{"formula": "ScTa₄S₈", "sg": "P-6m2, no. 187", "case": "(0001) surface plane", "xc": "ML-RPBE", "H adsorption energy (RPBE) [eV]": -0.36}
{"formula": "Sr₂Al₂O₅", "sg": "Ima2, no. 46", "case": "Se replacing O (Se_{O})", "xc": "ML-r²SCAN with HSE06 band edges", "remark": "further charges may be stable", "(+1/0) level relative to the valence band maximum [eV]": 0.98}
{"formula": "SiSc₄Se₈", "sg": "F-43m, no. 216", "case": "As replacing Se (As_{Se})", "xc": "ML-DFT-HSE06", "remark": "further charges may be stable", "(+1/0) level relative to the valence band maximum [eV]": 0.44}
{"formula": "Hg₀.₃₁₂₅Cd₀.₆₈₇₅S/Al₀.₆₈₇₅Ga₀.₃₁₂₅As interface on a (001) InP substrate", "xc": "ML-HSE06 with spin–orbit coupling", "remark": "this method failed a lab check", "ΔE_c (second layer relative to the first layer) [eV]": 1.08}
{"formula": "amorphous La67Nb26Ta7 oxide", "xc": "ML-r²SCAN+rVV10", "remark": "a learned potential made the glass", "density ρ [g cm⁻³]": 6.07}
{"formula": "amorphous Ba90Nb8P2 oxide", "xc": "ML-r²SCAN+rVV10", "remark": "a learned potential made the glass", "elastic modulus (E) [GPa]": 38.2}
{"formula": "Ba₄In₂Se₂S₅", "sg": "P4/mbm, no. 127", "xc": "ML-DFT-HSE06", "predicted E_g [eV]": 3.27}
{"formula": "film of MgWO₄(010) on Si(100), coincidence cell 4", "xc": "ML-r²SCAN+rVV10 with HSE06 band edges", "ΔE_v (film relative to the substrate) [eV]": -3.87}
{"formula": "ZrSiTe–single-layer InSe interface", "xc": "ML-r²SCAN+rVV10", "ideal work of separation (unrelaxed) [J/m²]": 0.26}
{"formula": "Pb(001) on CdF2(110) (fluorite structure)", "xc": "ML-r²SCAN+rVV10", "remark": "this method failed a lab check", "interfacial work of separation [J/m²]": 0.68}
{"formula": "MoIn₃Te₁₂", "sg": "P4/mmm, no. 123", "xc": "ML-DFT-r2SCAN", "intraband plasma frequency [eV]": 2.64}
{"formula": "Na₃Ni₇Mo₇Ru₇Pt₅", "sg": "P2₁/m, no. 11", "xc": "ML-DFT-r2SCAN", "shear modulus μ [GPa]": 58}